| Compound | Space group | Functional | Remark | Predicted energy band gap [eV] |
|---|---|---|---|---|
| orthorhombic Tm5TeS4 | No. 71 | ML-DFT (r2SCAN) | 4f levels left out | 0.0 |
| monoclinic NdTmSe3 | No. 11 | ML-DFT (r2SCAN) | 4f levels left out | 0.8 |
| Mn30H30N6O4 | P-1 | ML-r2SCAN+rVV10 | - | 0.4 |
| orthorhombic La2Ni3Dy5 | No. 44 | ML-DFT (r2SCAN) | 4f levels left out | 0.0 |